Estimated by a model fitted to DFT

P-3m1 SiTe2(10-10)/Pnma Cr3C2(001) stack
functional: estimated r2SCAN+rVV10
work of separation: 2.52 J/m²

Pnma SrRuO3(010)/Pnma Cr3C2(001) stack
functional: estimated r2SCAN+rVV10
work of separation: 4.98 J/m²

La(001)/B-ended VB2(0001) stack
functional: estimated r2SCAN+rVV10
remark: this method has passed no lab check, and failed one on pairs that react
work of separation: 4.02 J/m²

P4_2/nmc ZrO2(001)/I-42d MgSiAs2(001) stack
functional: estimated r2SCAN+rVV10
work of separation: 1.23 J/m²

Pnma Sr2Si(001) on Fm-3m LiCl(100)
functional: estimated r2SCAN+rVV10
work of separation: 0.4 J/m²

I4_1/amd Sn(101)/C2/m In2Si2O7(010) stack
functional: estimated r2SCAN+rVV10
remark: this method failed a lab check: work of separation
work of separation: 1.47 J/m²

P63/mmc K3Bi(0001) on R-3 MnTiO3(0001)
functional: estimated r2SCAN+rVV10
work of separation: 0.97 J/m²

Cmcm CrB(010)/Fd-3m LaMg2(100) stack
functional: estimated r2SCAN+rVV10
work of separation: 2.62 J/m²

Pnma PtGe(011)/P6_3/mmc Hf(10-11) stack
functional: estimated r2SCAN+rVV10
work of separation: 3.66 J/m²

Pnma IrSi(101)/P-3m1 HfS2(0001) stack
functional: estimated r2SCAN+rVV10
remark: this method failed a lab check: work of separation
work of separation: 0.38 J/m²

Fm-3m LaH2(110) on I4/mmm Ba3In2O6(001)
functional: estimated r2SCAN+rVV10
remark: this method failed a lab check: work of separation
work of separation: 1.03 J/m²

K(110)/LaScO3(010) stack
functional: estimated r2SCAN+rVV10
remark: this method failed a lab check: a work of adhesion's change between two substrates
work of separation: 0.82 J/m²

Cmcm Nb2B3(010)/Pm-3m PrHg(110) stack
functional: estimated r2SCAN+rVV10
work of separation: 2.7 J/m²

Fm-3m SrS(100)/P6_3/mmc LaSeF(10-10) stack
functional: estimated r2SCAN+rVV10
work of separation: 0.68 J/m²

I-42d AgInSe2(101)/R-3c Fe2O3(01-12) stack
functional: estimated r2SCAN+rVV10
work of separation: 0.66 J/m²

P6_3/mmc CaIn2P2(10-12)/I4/mmm Sr3Ti2O7(001) stack
functional: estimated r2SCAN+rVV10
work of separation: 0.99 J/m²